Rough figures, taken from calculations and perturbed at random

Within approximate HSE06, the Y_Hf–Cuᵢ complex in monoclinic hafnium oxide (P2₁/c) is found to have a binding energy Eb (Y_Hf[−] + Cuᵢ[2+] ⇌ (Y_Hf-Cuᵢ)[+], > 0 is attractive) of 0.27 eV.
C on Al's site next to F on O's site in alpha-Al2O3 (R-3c) was studied in approximate HSE06 (remark: C_Al–F_O can rearrange into a lower defect), where its binding energy Eb (neutral defects, > 0 is attractive) equals 4.57 eV.
Within approximate HSE06, C on O's site next to a vacancy of O in HfZrO4 (Pc) (an ordered alloy) is found to have a transition level ε(2−/4−) measured from the VBM of 5.73 eV.
A Sc_Si center in 4H-silicon carbide (P6₃mc) was studied in approximate HSE06 (remark: at or just beyond a band edge in HSE06), where its transition level ε(+/0) measured from the VBM equals -0.06 eV.